Estimates for ideal, clean interfaces

cubic ErAs (100)/hexagonal AuSn (10-11) interface | ML-estimated r2SCAN+rVV10 | work of interfacial separation: 1.3 J/m²